LiV<sub>3</sub>CrO<sub>5</sub>F<sub>11</sub> (P2/c), at 300 K | ML-r²SCAN+U | lattice thermal conductivity κ<sub>L</sub>: 1.51 W m⁻¹ K⁻¹
CoNiRuGa (P4/m) | ML-r²SCAN | DOS at E<sub>F</sub> with SOC: 0.637 per eV per atom
Ba<sub>2</sub>AlNbO<sub>6</sub> (Fm-3m), (311) surface | ML-r²SCAN | energy of occupied surface states above the valence band maximum: 0.510 eV
BeZnSn4 (P4/mmm) | ML-r²SCAN | volume-normalized absorption cross section of a small nanosphere in water (400–700 nm): 7.12 μm²/μm³
SnB<sub>4</sub>O<sub>7</sub> (Pmn2<sub>1</sub>), at 300 K | ML-r²SCAN | phonon frequency below which 50% of the heat is carried: 157 cm⁻¹
Y<sub>3</sub>ErMg<sub>12</sub> (P4/mmm) | ML-r²SCAN | unscreened Drude plasma frequency ħω_p: 4.30 eV
Rb<sub>2</sub>ZnSi<sub>4</sub>O<sub>10</sub> (P3<sub>2</sub>21) | ML-r²SCAN + spin-orbit coupling | spin-orbit-induced spin splitting in the valence band: 0.14 meV
ZrAu<sub>5</sub> (F-43m), (110) surface | ML-r²SCAN | mean in-plane tensile surface stress: 2.00 N/m